Approximate values: calculated results with some random noise added.

The approximate r²SCAN+rVV10 with HSE06 band edges number for the CBM of KAuO2 relative to C of a film of orthorhombic KAuO2(011) on cubic C(111) is -1.66 eV.
Based on approximate r²SCAN+rVV10 with HSE06 band edges, the CBM of La2O3 relative to BaS for a film of cubic La2O3(110) on cubic BaS(100) is estimated at 1.1 eV.
Checked the approximate r²SCAN+rVV10 with HSE06 band edges CBM of YFeO3 relative to GaP for a film of orthorhombic YFeO3(100) on cubic GaP(110) and got about -1.1 eV.
For a film of hexagonal BaAgP(0001) on rhombohedral NaLuS2(0001), the CBM of BaAgP relative to NaLuS2 at the approximate r²SCAN+rVV10 with HSE06 band edges level of theory is about 0.35 eV.
With the approximate r²SCAN+rVV10 with HSE06 band edges functional, the CBM of SiB3 relative to PtS for a film of β-SiB3(110) on tetragonal PtS(110) works out to about 0.7 eV.
What does approximate r²SCAN+rVV10 with HSE06 band edges give for the CBM of Ba2ZrO4 relative to FeSe2 of I4/mmm Ba2ZrO4(001) on Pnnm FeSe2(101)? 2.55 eV.
